a (100)-oriented orthorhombic GeSiSb2As2 surface (Pnma, no. 62) was studied in ML-r2SCAN, where its surface energy γ equals 0.10 J/m².
Within ML-r2SCAN+D3, amorphous Te28Ge24Se22Si26 (remark: a learned potential made the glass) is found to have a predicted band gap Eg excluding band-tail states of 1.36 eV.
Within ML-r2SCAN+rVV10, Ba3BiO6 (P21/c) is found to have a modulus of rigidity (G) of 26.1 GPa.
the In0.6875Al0.0625Ga0.25As–In0.3125Al0.6875Sb heterointerface, coherently strained to (110)-oriented InP was studied in ML-HSE06 + SOC (remark: this method failed a lab check), where its VBO (In0.6875Al0.0625Ga0.25As relative to In0.3125Al0.6875Sb) equals -0.72 eV.